* Ti2AlC on Ge(001): ML-r2SCAN with HSE06 band edges (remark: this method failed a lab check) barrier height ΦBn 0.43 eV
* MgCu2 on a ZnO (000-1) substrate: ML-r2SCAN with HSE06 band edges (remark: this method failed a lab check) barrier height ΦBn 0.18 eV
* V4As3 on AlN(000-1): ML-r2SCAN with HSE06 band edges (remark: this method failed a lab check) barrier height ΦBn 2.76 eV
* LaSe on a 4H-SiC (0001) substrate: ML-r2SCAN with HSE06 band edges (remark: this method failed a lab check) barrier height ΦBn 0.93 eV
* NbH2 on AlGaN2(10-10): ML-r2SCAN with HSE06 band edges (remark: this method failed a lab check) barrier height ΦBn 1.69 eV
* CuAl on a 4H-SiC (0001) substrate: ML-r2SCAN with HSE06 band edges (remark: this method failed a lab check) barrier height ΦBn 1.44 eV
* MoNi4 on a GaN (000-1) substrate: ML-r2SCAN with HSE06 band edges (remark: this method failed a lab check) barrier height ΦBn 1.24 eV
* Mo2B on an AlAs (110) substrate: ML-r2SCAN with HSE06 band edges (remark: this method failed a lab check) barrier height ΦBn 0.70 eV
* HfGa2 on a Ge (110) substrate: ML-r2SCAN with HSE06 band edges (remark: this method failed a lab check) barrier height ΦBn 0.44 eV
* W2B on an InAlAs2 (110) substrate: ML-r2SCAN with HSE06 band edges (remark: this method failed a lab check) barrier height ΦBn 0.33 eV
* Er3Si5 on a ZnO (10-10) substrate: ML-r2SCAN with HSE06 band edges (remark: this method failed a lab check; 4f levels left out) barrier height ΦBn -0.40 eV
* VP on a GaP (110) substrate: ML-r2SCAN with HSE06 band edges (remark: this method failed a lab check) barrier height ΦBn 1.22 eV
* V3Pt on a β-Ga2O3 (001) substrate: ML-r2SCAN with HSE06 band edges (remark: this method failed a lab check) barrier height ΦBn 0.05 eV
* RuB2 on GaP(001): ML-r2SCAN with HSE06 band edges (remark: this method failed a lab check) barrier height ΦBn 1.21 eV
* PtBi on c-BN(110): ML-r2SCAN with HSE06 band edges (remark: this method failed a lab check) barrier height ΦBn 2.36 eV
* TiRu on a Ga2AsSb (001) substrate: ML-r2SCAN with HSE06 band edges (remark: this method failed a lab check) barrier height ΦBn 0.09 eV